ML estimates for known or invented materials (not calculations)

| formula | method | remark | barrier height for holes going from CaZr₀.₂₅Sn₀.₇₅O₃ to KTaO₃ [eV] |
|---|---|---|---|
| interface of CaZr₀.₂₅Sn₀.₇₅O₃ with KTaO₃ on a (001) K₀.₅Na₀.₅NbO₃ substrate | an ML model of a dielectric-dependent hybrid + SOC | this method failed a lab check | -0.49 |